Properties predicted by machine learning for possibly hypothetical materials (not calculations).

CsF$_4$OV (Pnma)
functional: ML-DFT (r2SCAN)
predicted ∂E$_g$/∂(ln V): 0.0 eV

Te3SrSc2 (P4/mmm)
functional: ML-DFT (r2SCAN)
real part of the dielectric function at 633 nm: 3

Ca$_3$Cu$_2$S$_4$ (P2$_1$)
functional: ML-DFT (r2SCAN)
cell volume per atom: 20 Å^3/atom

As$_2$GeMg (I$\bar{4}$2d), As antisite on the Ge site (AsGe)
functional: ML-r2SCAN with HSE06 band edges
remark: further charges may be stable
donor level (+1/0) below E$_c$: 0.4 eV